Estimates, from a fitted model

For each compound: ML-estimated high-frequency permittivity; ML-estimated volume per atom [Å³]; ML-estimated energy gap [eV]; ML-estimated heat of formation [eV/atom]
AgF₄Fe is 2.7 13.3 3.03 -2.10
AlAuN₂ (space group P6₃mc) is 10 11.2 1.51 -0.46
ordered K₁.₅Rb₀.₅Al₃Br₁₁ is 2.8 35 5.56 -1.60
ClIrO is 6.4 16.5 1.79 -0.64
CuSi₃ is 16 17.2 0.83 -0.01
GeCl₃.₇₆Br₀.₂₄ is 2.8 30 5.25 -1.07
ZrBiO3 is 5.9 14.0 2.52 -2.55
Zn0.97Fe0.03Se is 6.1 23 2.66 -0.83
La₁.₃₃Sr₀.₆₇MnO₄ is 5.0 13.6 1.60 -3.13